Surrogate-model predictions

Crystal & Space group & Case & Method & Remark & Result \\
\hline
ordered Hf$_{0.5}$Zr$_{0.5}$O$_{2}$ & #7 & aluminum-arsenic pair (Al$_{Zr}$–As$_{O}$), alloy in an ordered configuration & estimated HSE06 & shallow levels aren't counted & (2+/0) defect level above the top of the valence band 2.67 eV \\
indium gallium zinc oxide & #10 & bromine-niobium pair (Br$_{O}$–Nb$_{Ga}$), alloy in an ordered configuration & ML-predicted HSE06 & - & association energy for neutral defects (energy released on pairing) -0.72 eV \\
4H-carborundum & - & nickel-carbon pair (Ni$_{C}$–C$_{i}$) & ML-estimated HSE06 & - & association energy for (Ni$_{C}$-C$_{i}$)$^{2+}$ from Ni$_{C}^{+}$ + C$_{i}^{+}$ (energy released on pairing) 2.33 eV \\
anatase titanium(IV) oxide & - & titanium-vacancy pair (Ti$_{O}$–Vac$_{O}$) & ML-predicted HSE06 & - & association energy for Fermi level at the conduction band minimum (energy released on pairing) 0.59 eV \\
zinc-blende ZnS & F-43m & Be on Zn's site next to a vacancy of S & ML-predicted HSE06 & shallow levels aren't counted & (2+/0) defect level above the top of the valence band 1.73 eV \\
alpha-quartz germanium(IV) oxide & - & aluminum-magnesium pair (Al$_{Ge}$–Mg$_{Ge}$) & estimated HSE06 & - & association energy for Fermi level at the host's own trapped hole's level (energy released on pairing) 0.89 eV \\
wurtzite AlN & P63mc & interstitial H next to interstitial Na & estimated HSE06 & - & association energy for (H$_{i}$-Na$_{i}$)$^{2+}$ from H$_{i}^{+}$ + Na$_{i}^{+}$ (energy released on pairing) -0.3 eV \\
α-aluminum(III) oxide & #167 & lithium-tantalum pair (Li$_{Al}$–Ta$_{Al}$) & ML-estimated HSE06 & shallow levels aren't counted & (2+/+) defect level above the top of the valence band 0.48 eV \\
monoclinic HfO2 & P21/c & As on Hf's site next to interstitial Cr & surrogate HSE06 & - & association energy for (As$_{Hf}$-Cr$_{i}$)$^{3-}$ from As$_{Hf}^{3-}$ + Cr$_{i}^{0}$ (energy released on pairing) 1.56 eV \\
gallium mononitride & - & copper-fluorine pair (Cu$_{i}$–F$_{i}$) & ML-predicted HSE06 & - & association energy for (Cu$_{i}$-F$_{i}$)$^{0}$ from Cu$_{i}^{+}$ + F$_{i}^{-}$ (energy released on pairing) 0.92 eV \\
disilicon dinitride oxide & #36 & niobium interstitial migration, orthorhombic, q = +1 & estimated r2SCAN & - & migration barrier 0.69 eV \\
boron nitride & #216 & chromium interstitial migration, zinc-blende, q = +3 & ML-estimated r2SCAN & - & migration barrier 2.48 eV \\
elemental silicon & - & beryllium-fluorine pair (Be$_{i}$–F$_{i}$) & ML-estimated HSE06 & - & association energy for Fermi level at the conduction band minimum (energy released on pairing) 0.75 eV \\
indium monophosphide & - & iron-magnesium pair (Fe$_{In}$–Mg$_{In}$) & ML-estimated HSE06 & - & association energy for (Fe$_{In}$-Mg$_{In}$)$^{-}$ from Fe$_{In}^{0}$ + Mg$_{In}^{-}$ (energy released on pairing) 0.03 eV \\
2H-WSe2 & P63/mmc & B on W's site next to interstitial F & ML-HSE06 & - & association energy for (B$_{W}$-F$_{i}$)$^{-}$ from B$_{W}^{0}$ + F$_{i}^{-}$ (energy released on pairing) 0.37 eV \\
β-gallium sesquioxide & - & potassium-beryllium pair (K$_{Ga}$–Be$_{i}$) & ML-predicted HSE06 & shallow levels aren't counted & (2+/+) defect level above the top of the valence band 0.59 eV \\
gallium monoarsenide & - & tellurium-potassium pair (Te$_{As}$–K$_{i}$) & ML-HSE06 & - & association energy for neutral defects (energy released on pairing) -0.2 eV \\
monoclinic zirconium(IV) oxide & #14 & silicon-tungsten pair (Si$_{Zr}$–W$_{Zr}$) & surrogate HSE06 & shallow levels aren't counted & (3+/2+) defect level above the top of the valence band 0.34 eV \\
In2O3 & Ia-3 & C migration by the interstitial mechanism, bixbyite, charge +4 & ML-estimated r2SCAN & - & migration barrier 1.77 eV \\
alpha-quartz SiO2 & P3221 & Mg on Si's site next to a vacancy of Si & ML-predicted HSE06 & - & association energy for (Mg$_{Si}$-Vac$_{Si}$)$^{4-}$ from Mg$_{Si}^{2-}$ + Vac$_{Si}^{2-}$ (energy released on pairing) -1.12 eV \\
rhombohedral lanthanum aluminium oxide & - & carbon-hydrogen pair (C$_{i}$–H$_{i}$) & estimated HSE06 & - & association energy for neutral defects (energy released on pairing) 2.67 eV \\
zinc-blende SiGe & F-43m & C on Ge's site next to P on Si's site, an ordered alloy & ML-estimated HSE06 & - & association energy for (C$_{Ge}$-P$_{Si}$)$^{-}$ from C$_{Ge}^{0}$ + P$_{Si}^{+}$ + 2 e⁻ (energy released on pairing) 0.25 eV \\
hafnium(IV) silicate & #141 & rhenium interstitial migration, zircon-type, q = +1 & estimated r2SCAN & - & migration barrier 1.1 eV \\
diamond-cubic Ge & Fd-3m & Bi on Ge's site next to a vacancy of Ge & estimated HSE06 & - & association energy for Fermi level in the middle of the gap (energy released on pairing) 1.48 eV \\